Output of a DFT surrogate for known or invented materials (not calculations).

* Ru/β-Ga₂O₃(2̄01) Schottky junction: ML-DFT-r2SCAN interface energy 2.84 J/m²
* (001) tetragonal AgCuBa surface (I4̄m2): ML-RPBE adsorption energy of CO by RPBE -0.66 eV
* Ni₂B/CdS(101̄0) Schottky junction: ML-r²SCAN with HSE06 band edges (remark: this method failed a lab check) electron barrier 0.30 eV
* trigonal Ag₄GaCeCl₁₁ (P3₂): ML-r²SCAN+rVV10 hole mass 5.9 m_e
* monoclinic GaFeNa₂Si₄O₁₂ (C2): ML-HSE06, on the structure from r²SCAN+U electronic permittivity 2.92
* 1L-h-BN/NiAl(110): ML-r²SCAN+rVV10 unrelaxed work of separation 0.30 J/m²
* LaLuO₃(100)/As₂O₅(100): ML-r²SCAN+rVV10 (remark: this method failed a lab check) work of separation 1.82 J/m²
* triclinic Pu₃H₇C₉Br₇N₃Cl₉ (P1̄): ML-r²SCAN+rVV10 bulk modulus 13.8 GPa
* amorphous Si0.8Al0.2O1.9 on Ge7Sn: ML-r²SCAN with hybrid band edges (remark: a learned potential made the glass; this method failed a lab check) electron barrier 4.55 eV
* NbP(001)/LiTa₃O₈(111̄): ML-r²SCAN+rVV10 (remark: this method failed a lab check) work of separation 2.26 J/m²
* triclinic Mo₂Hg₂O₇ (P1̄): ML-DFT-r2SCAN (remark: without LO-TO splitting) highest zone-center phonon 952 cm-1
* monoclinic Ti₂Sc₆C (P2₁/c), Ti–Sc exchange defect, charge: 0: ML-DFT-r2SCAN energy to exchange two nearby atoms 0.52 eV
* rhombohedral YLaPS (R3m), sulfur vacancy hopping, path: the easiest: ML-r²SCAN+rVV10 on a learned potential's paths migration barrier 2.99 eV
* cubic PtScP (F4̄3m): ML-DFT-r2SCAN mean lattice thermal conductivity with one isotope of each element at 300 K by the Boltzmann equation in r2SCAN 9.1 W/(m K)
* cubic Sb₁₂TiS₂₀ (I23): ML-r²SCAN, without spin-orbit coupling, over all directions electron effective mass 0.98 m_e
* orthorhombic ZnBaBr₄ (Pnna): ML-r²SCAN+rVV10 (remark: without LO-TO splitting) highest zone-center phonon 224 cm-1
* trigonal Sn₈Ni₃₂InCd₃ (P3̄m1): ML-PBEsol with spin–orbit coupling resistivity at 300 K 26.3 μΩ cm
* a-Fe₀.₇Sc₀.₃O₁.₈₅/GaN interface: ML-r²SCAN with hybrid band edges (remark: a learned potential made the glass; this method failed a lab check) electron barrier 1.07 eV
* In0.25Ga0.75P/AlAs on GaP(001): ML-HSE06 with spin–orbit coupling (remark: this method failed a lab check) electron barrier from the first layer into the second -0.45 eV
* PbBi6O12 (P31m): ML-DFT-r2SCAN (remark: without LO-TO splitting) highest zone-center phonon 597 cm-1
* triclinic C₁₃H₁₃N₃O₅ (P1̄): ML-r²SCAN+rVV10 estimated band gap 2.15 eV
* triclinic Pd₅In₆Mg₈Na₂ (P1̄): ML-r²SCAN+rVV10 bulk modulus 60 GPa
* FeNi₃(110) on SiC₂N₄(100): ML-r²SCAN+rVV10 with HSE06 band edges (remark: this method failed a lab check) electron barrier 3.20 eV
* (101̄4) rhombohedral Y₂AsN surface (R3̄m): ML-RPBE adsorption energy of NH2 by RPBE -0.06 eV
* HfSiS(001) on TbN(100): ML-r²SCAN+rVV10 with HSE06 band edges (remark: this method failed a lab check; 4f levels left out) electron barrier 0.46 eV
* Sr–Nb–O glass (18.6 at.% Sr, 17.9 at.% Nb and 63.4 at.% O): ML-r²SCAN with HSE06's shift (remark: a learned potential made the glass; this method failed a lab check) estimated Tauc gap 4.78 eV
* TaV2C (P63/mmc): ML-DFT-r2SCAN mean linear thermal expansion at 300 K 5.4 ppm/K
* hexagonal Ag₄Mg₄GeTe₂O₁₄ (P6₃mc): ML-DFT-r2SCAN (remark: without LO-TO splitting) highest zone-center phonon 774 cm-1
* triclinic NiFe₂Ti₃P₆O₂₄ (P1): ML-r²SCAN+U (remark: without LO-TO splitting) highest zone-center phonon 1211 cm-1
* orthorhombic Al₂GaBO₆ (Pnma): ML-DFT-r2SCAN electronic permittivity by r2SCAN 3.27
* Li/GaN(101̄0) Schottky junction: ML-r²SCAN with HSE06 band edges (remark: this method failed a lab check) electron barrier 1.01 eV
* orthorhombic SnCdP₁₄ (Pnma): ML-r²SCANh static dielectric constant 10.9